Machine-learning estimates, not calculations

Formula & Method & Remark & Work of separation [J/m²] \\
\hline
barium telluride (100)/germanium (100) stack & ML-r2SCAN+rVV10 & - & 0.6 \\
AlInAs$_2$ (100) [zincblende (110)]/copper tantalum telluride (100) stack & ML-r2SCAN+rVV10 & - & 0.5 \\
neodymium monotelluride (100)/Ba$_3$Nb$_2$O$_8$ (01-12) stack & ML-r2SCAN+rVV10 & this method failed a lab check: work of separation & 0.8 \\
niobium monoxide (110)/LiTa$_3$O$_8$ (110) stack & ML-r2SCAN+rVV10 & this method failed a lab check: work of separation & 1.4 \\
discandium carbide (01-11)/HoMg (110) stack & ML-r2SCAN+rVV10 & - & 2 \\
zirconium (10-10)/CoPt (100) stack & ML-r2SCAN+rVV10 & - & 5.1 \\
F-43m AlAs(110) on P4/nmm LaCuOSe(100) & ML-r2SCAN+rVV10 & - & 0.8 \\
hafnium dihydride (101)/titanium aluminide (001) stack & ML-r2SCAN+rVV10 & - & 3.7 \\
nickel monosilicide (001)/LaZn (100) stack & ML-r2SCAN+rVV10 & - & 3 \\
zirconium monosilicide (111)/arsenic (0001) stack & ML-r2SCAN+rVV10 & - & 1 \\
Fm-3m ScSe(100) on Fm-3m LaS(100) & ML-r2SCAN+rVV10 & - & 0.6 \\
hexagonal boron nitride (0001)/hafnium triselenide (001) stack & ML-r2SCAN+rVV10 & - & 0.3 \\